(010)-oriented monoclinic K3GeTe3 surface [#15] / ML-r²SCAN+rVV10 / ionisation energy: 3.63 eV
(0001)-oriented hexagonal GaN surface [#190] / ML-r²SCAN+D4 / ionisation energy: 5.97 eV
(100)-oriented monoclinic UO3 surface [#3] / ML-r2SCAN / ionisation energy: 7.73 eV
MnSi2O6 [P-1], (1-20) surface / ML-r²SCAN+U / ionisation energy: 8.00 eV
Tl6UO6 [R-3], (10-17) surface / ML-r2SCAN / ionisation energy: 4.80 eV
(013)-oriented orthorhombic Li4CuNBr2 surface [#71] / ML-r2SCAN / ionisation energy: 3.64 eV
(010)-oriented monoclinic CaMnBeP2 surface [#14] / ML-r²SCAN+rVV10 / ionisation energy: 4.13 eV
CaMg2N2 [P-1], (111) surface / ML-r2SCAN / ionisation energy: 3.06 eV
NaSbO3 [Cmcm], (010) surface / ML-r2SCAN / ionisation energy: 4.51 eV
Nb4Sb3Te3PSe [R3m], (10-14) surface / ML-r2SCAN / ionisation energy: 4.71 eV
(102)-oriented triclinic CaSn4Se6 surface [#1] / ML-r²SCAN+rVV10 / ionisation energy: 4.98 eV
(110)-oriented cubic Ag3PaO4 surface [#218] / ML-r2SCAN / ionisation energy: 5.40 eV